| compound | space group | system | theory | E_f (close antisite pair) [eV] |
|---|---|---|---|---|
| ScAuGe | Pnma | Au and Ge on each other's sites, charge: 0 | ML-DFT-r2SCAN | 1.19 |
| Mg3Hg intermetallic | P63/mmc, no. 194 | one magnesium and one mercury atom with their lattice sites swapped, charge: 0 | ML-DFT-r2SCAN | 0.93 |
| Ca4Al6S12Te | I-43m | Al and Ca on each other's sites, charge: 0 | ML-DFT-r2SCAN | 2.23 |
| Sr3In2Zn2 intermetallic | Immm, no. 71 | one indium and one zinc atom with their lattice sites swapped, charge: 0 | ML-DFT-r2SCAN | 0.24 |
| DyNiAl4 | Cmcm | Ni and Dy on each other's sites, charge: 0 | ML-DFT-r2SCAN | 3.62 |
| As5P5Se9S6 | R3m, no. 160 | one arsenic and one phosphorus atom with their lattice sites swapped, charge: 0 | ML-DFT-r2SCAN | 0.26 |
| titanium palladium carbide Ti3Pd2C2 | R-3m, no. 166 | one palladium and one titanium atom with their lattice sites swapped, charge: 0 | ML-DFT-r2SCAN | 2.43 |
| La2Mn2Al intermetallic | C2/c, no. 15 | one aluminum and one manganese atom with their lattice sites swapped, charge: 0 | ML-DFT-r2SCAN | 0.15 |
| indium aluminum chromium sulfide In2AlCrS6 | C2/c, no. 15 | one sulfur and one aluminum atom with their lattice sites swapped, charge: 0 | ML-r2SCAN+rVV10 | 3.88 |
| YbCuSi2BiAu8Se11 | P21, no. 4 | one bismuth and one ytterbium atom with their lattice sites swapped, charge: 0 | ML-r2SCAN+rVV10 | 0.25 |
| LuSbO4 | P2/c, no. 13 | one antimony and one lutetium atom with their lattice sites swapped, charge: 0 | ML-DFT-r2SCAN | 2.17 |
| AlNbO4 | C2/m | Al and Nb on each other's sites, charge: 0 | ML-DFT-r2SCAN | 1.71 |
| MoPtP | P-62m | Mo and Pt on each other's sites, charge: 0 | ML-DFT-r2SCAN | 1.36 |
| La2Pd3Ga intermetallic | Fmmm, no. 69 | one lanthanum and one palladium atom with their lattice sites swapped, charge: 0 | ML-DFT-r2SCAN | 2.23 |
| NbRh6Be5 intermetallic | Immm, no. 71 | one niobium and one rhodium atom with their lattice sites swapped, charge: 0 | ML-DFT-r2SCAN | 2.05 |
| CdGaSbS | R3m | Cd and Ga on each other's sites, charge: 0 | ML-r2SCAN+rVV10 | 1.25 |
| barium iron molybdenum oxide BaFeMo2O8 | C2/m, no. 12 | one barium and one iron atom with their lattice sites swapped, charge: 0 | ML-r2SCAN+U | 2.22 |
| ZrRh9Au2 intermetallic | R-3m, no. 166 | one gold and one zirconium atom with their lattice sites swapped, charge: 0 | ML-DFT-r2SCAN | 0.58 |
| cesium tin phosphide Cs5Sn2P10 | P1, no. 1 | one cesium and one phosphorus atom with their lattice sites swapped, charge: 0 | ML-r2SCAN+rVV10 | 2.36 |
| Sb4O3 | R-3m, no. 166 | one antimony and one oxygen atom with their lattice sites swapped, charge: 0 | ML-r2SCAN+rVV10 | 2.37 |
| ZnInGaSnP4 | I41/acd, no. 142 | one indium and one zinc atom with their lattice sites swapped, charge: 0 | ML-DFT-r2SCAN | 0.13 |
| HfAs2O5 | C2/c, no. 15 | one arsenic and one hafnium atom with their lattice sites swapped, charge: 0 | ML-DFT-r2SCAN | 2.52 |
| As5W3O20 | P1, no. 1 | one arsenic and one tungsten atom with their lattice sites swapped, charge: 0 | ML-r2SCAN+U | 1.14 |
| bismuth orthoniobate | C2/c, no. 15 | one niobium and one bismuth atom with their lattice sites swapped, charge: 0 | ML-DFT-r2SCAN | 2.61 |
| Sr4Ga6O12Te | P41, no. 76 | one gallium and one strontium atom with their lattice sites swapped, charge: 0 | ML-DFT-r2SCAN | 3.20 |
| vanadium tungsten selenide V5W4Se16 | I41/acd, no. 142 | one vanadium and one tungsten atom with their lattice sites swapped, charge: 0 | ML-DFT-r2SCAN | 0.59 |
| strontium vanadium oxide SrVO3 | Cmcm, no. 63 | one strontium and one vanadium atom with their lattice sites swapped, charge: 0 | ML-r2SCAN+U | 4.41 |
| Sc5Ga3As2O15 | P61, no. 169 | one gallium and one scandium atom with their lattice sites swapped, charge: 0 | ML-DFT-r2SCAN | 1.10 |
| Nb2GaC | P63/mmc | Nb and Ga on each other's sites, charge: 0 | ML-DFT-r2SCAN | 3.65 |
| BaCuP2O7 | P21/c, no. 14 | one copper and one barium atom with their lattice sites swapped, charge: 0 | ML-DFT-r2SCAN | 3.08 |
| K6Ga39Co16Pt3 intermetallic | Pmma, no. 51 | one cobalt and one potassium atom with their lattice sites swapped, charge: 0 | ML-DFT-r2SCAN | 2.72 |
| Y3ScP2 | Ibam | Sc and Y on each other's sites, charge: 0 | ML-r2SCAN+rVV10 | 0.06 |